WIn31P32 in P-43m, W and P on each other's sites, charge: 0 | ML-r²SCAN | energy to exchange two nearby atoms 4.11 eV
NiZrO3 in Pmma, Ni_Zr–Zr_Ni double antisite, charge: 0 | ML-r2SCAN+rVV10 | energy to exchange two nearby atoms 1.60 eV
ZnBe2S3 in Cmc21, S_Zn–Zn_S double antisite, charge: 0 | ML-r²SCAN | energy to exchange two nearby atoms 6.64 eV
ZrCu2Al5 in I4/mmm, Al_Zr–Zr_Al double antisite, charge: 0 | ML-r²SCAN | energy to exchange two nearby atoms 1.90 eV
CaCu2Sb2 in P4/nmm, Cu_Sb–Sb_Cu double antisite, charge: 0 | ML-r²SCAN | energy to exchange two nearby atoms 1.62 eV
CaCoGe in Pnma, Co and Ca on each other's sites, charge: 0 | ML-r²SCAN | energy to exchange two nearby atoms 2.51 eV
KAuH in C2/m, H_Au–Au_H double antisite, charge: 0 | ML-r²SCAN | energy to exchange two nearby atoms 1.60 eV
PtSe2 in P-3m1, Pt and Se on each other's sites, charge: 0 | ML-r2SCAN+rVV10 | energy to exchange two nearby atoms 2.75 eV
Pt2Al2Si in P-3m1, Si_Pt–Pt_Si double antisite, charge: 0 | ML-r²SCAN | energy to exchange two nearby atoms 2.05 eV
orthorhombic antiperovskite Ca3GeO in Pnma, Ca_Ge–Ge_Ca double antisite, charge: 0 | ML-r²SCAN | energy to exchange two nearby atoms 8.19 eV
Mg4Al6O12Te in I-43m, Al_Mg–Mg_Al double antisite, charge: 0 | ML-r²SCAN | energy to exchange two nearby atoms 1.56 eV
MgCuAu4Al2 in R-3m, Au_Mg–Mg_Au double antisite, charge: 0 | ML-r²SCAN | energy to exchange two nearby atoms 0.31 eV
Ti7N9 in C2/m, N_Ti–Ti_N double antisite, charge: 0 | ML-r²SCAN | energy to exchange two nearby atoms 7.40 eV
hexagonal TmCrGe in P-6, single Tm ↔ Ge site swap, charge: 0 | ML-r²SCAN | energy to exchange two nearby atoms 4.25 eV
Y3BiO7 in P-1, Bi_Y–Y_Bi double antisite, charge: 0 | ML-r²SCAN | energy to exchange two nearby atoms 0.95 eV
ZnSiP2 in I-42d, Si_Zn–Zn_Si double antisite, charge: 0 | ML-r²SCAN | energy to exchange two nearby atoms 1.24 eV
NbSbWI6O5 in C2, I_W–W_I double antisite, charge: 0 | ML-r²SCAN | energy to exchange two nearby atoms 5.04 eV
AgAsSe3 in P212121, As_Ag–Ag_As double antisite, charge: 0 | ML-r²SCAN | energy to exchange two nearby atoms 1.18 eV
Ba3LaB9O18 in P63/m, Ba and La on each other's sites, charge: 0 | ML-r²SCAN | energy to exchange two nearby atoms 1.38 eV
CaY2Cu15 in P6/mmm, Ca_Cu–Cu_Ca double antisite, charge: 0 | ML-r²SCAN | energy to exchange two nearby atoms 1.91 eV
BaSc3ZnFe2PN2 in P-1, Sc and Zn on each other's sites, charge: 0 | ML-r²SCAN | energy to exchange two nearby atoms 2.55 eV
Ti7Mn21Cr6Co in Fm-3m, Mn_Ti–Ti_Mn double antisite, charge: 0 | ML-r²SCAN | energy to exchange two nearby atoms 0.44 eV
YMo15C8 in Fd-3m, Mo and Y on each other's sites, charge: 0 | ML-r²SCAN | energy to exchange two nearby atoms 1.49 eV
NiVO3 in R-3, paired Ni-on-V and V-on-Ni antisites, charge: 0 | ML-r²SCAN | energy to exchange two nearby atoms 1.28 eV
MnGe in P4/mmm, Ge_Mn–Mn_Ge double antisite, charge: 0 | ML-r²SCAN | energy to exchange two nearby atoms 1.58 eV
YZrGe2 in Pmn21, Y_Zr–Zr_Y double antisite, charge: 0 | ML-r²SCAN | energy to exchange two nearby atoms 0.27 eV
YCu2 in Imma, Y_Cu–Cu_Y double antisite, charge: 0 | ML-r²SCAN | energy to exchange two nearby atoms 2.44 eV
HfGa2Ge in I4/mmm, Ga_Hf–Hf_Ga double antisite, charge: 0 | ML-r²SCAN | energy to exchange two nearby atoms 2.06 eV
Mg3MnCoO6 in C2/c, Mg and Mn on each other's sites, charge: 0 | ML-r2SCAN+U | energy to exchange two nearby atoms 1.11 eV
As2SeS2 in C2/m, Se_As–As_Se double antisite, charge: 0 | ML-r2SCAN+rVV10 | energy to exchange two nearby atoms 1.40 eV
TiSi in Cmcm, Si_Ti–Ti_Si double antisite, charge: 0 | ML-r²SCAN | energy to exchange two nearby atoms 4.79 eV
Zr6CuP2 in P-62m, P_Cu–Cu_P double antisite, charge: 0 | ML-r²SCAN | energy to exchange two nearby atoms 1.11 eV